Output of a DFT surrogate for materials that may not exist (not simulated directly).

ML-r²SCAN predicts that LaCuBeP2 (lanthanum copper beryllium phosphide) (P3m1) has a conduction-band density-of-states effective mass of 1.3 m_e.
ML-r²SCAN predicts that intermetallic Hf3WCu8 (P1) has a maximum Drude plasma frequency of 3.2 eV.
ML-DD-r²SCANH with spin-orbit coupling predicts that Ba6Ti3SnRu2O18 (Fm-3m) has a bandgap difference (lowest direct − fundamental, DD-r2SCANH) of 0.04 eV.
ML-r²SCAN+rVV10 predicts that KNaBeTe2 (potassium sodium beryllium telluride) (I-4m2) has a m_h* (∥ c) of 1.4 m_e.
ML-r²SCAN+rVV10 predicts that amorphous Te–P–O (25.4 at.% Te, 6.8 at.% P and 67.8 at.% O) (remark: a learned potential made the glass) has a mean number of nearest neighbours around a cation of 4.1.
ML-r²SCAN+rVV10 gives C10H21ClAgV3Si (Cm) an energy offset between the first and second valence bands of 0.02 eV.
ML-r²SCAN+rVV10 gives Cu2MgSnTe3Se (Cm) (at 300 K) a four-phonon share of heat-carrying phonon scattering in per cent of 16.
ML-r²SCAN gives ScPtZn2 (Pmmn) an interband part of Im ε(ω) at a photon energy of 0.5 eV of 32.
ML-r²SCAN+rVV10 gives NiV2S6 (C2/m) a theoretical density of 3.8 g cm⁻³.
ML-r²SCAN+rVV10 predicts that C20H20Br4Cl2N4 (P-1) has a cohesive energy (E_coh) of 4.6 eV per atom.
ML-r²SCAN predicts that Tc3NiP4 (Pm) has a mean sound speed of 4.4 km s⁻¹.
ML-r²SCAN predicts that LuZnGe (lutetium zinc germanide) (Pnma) (remark: probably metallic, and in good metals electrons carry most of the heat) has a theoretical minimum κ_L of 0.72 W m⁻¹ K⁻¹.
ML-r²SCAN gives Be2MnCrN4 (beryllium manganese chromium nitride) (I-42m) a m_e* in the ab plane of 1.0 m_e.
ML-r²SCAN+rVV10 gives CdGa4As4Se (R3m) a conduction-band density-of-states effective mass of 0.06 m_e.
ML-r²SCAN with HSE06 band edges gives S on N's site in Sr4P6N12S (I-43m) (in the growth that favours it most) (remark: further charges may be stable) a formation energy at the VBM for charge state +1 of 0.1 eV.
ML-r²SCAN gives Na2Li4Ge3S6O3 (Cmc21) a speed of longitudinal sound waves of 4.8 km s⁻¹.
ML-r²SCAN gives K3B6S4ClO6 (P-1) a theoretical density of 1.9 g cm⁻³.
ML-r²SCAN predicts that CuAl4PbS8 (copper aluminum lead sulfide) (R3m) has a Debye temperature from the mean phonon frequency of 459 K.
ML-r²SCAN+U predicts that Pb3In2Ti3O12 (lead indium titanium oxide) (Ia-3d) has a ZPE of 58 meV/atom.
ML-r²SCAN+U shifted to the HSE06 gap predicts that Cs5MnIrI4Br7 (Cc) has a photon energy hν at the 1 per micron onset of direct absorption of 2.1 eV.
ML-r²SCAN+U predicts that GaTi3O6 (Cmmm) has a maximum Drude plasma frequency of 2.3 eV.
ML-r²SCAN gives Al7Si2Ni6 (C2/m) a vibrational free energy at 298 K of 15 meV/atom.
ML-r²SCAN gives SrEuV3Rh3O12 (I4/m) a Fermi-level spin polarization magnitude of 99 %.
ML-r²SCAN+U predicts that Sr8Co2Ru2O13 (C2/m) (at 300 K) has a phonon frequency below which 50% of the heat is carried of 57 cm⁻¹.